Surrogate-model predictions

[ML-estimated r²SCAN+rVV10] B2 NdZn(100) deposited on orthorhombic Sn2S3(001) (remark: this method failed a lab check: work of separation): work of separation = 3.32 J/m²